These calculated values have been blurred a little, so none is exact

approximate HSE06 predicts that scandium at a hafnium site paired with strontium in place of one hafnium atom in polar orthorhombic HfO2 has a transition level below conduction band (-1/-3) of 4.55 eV.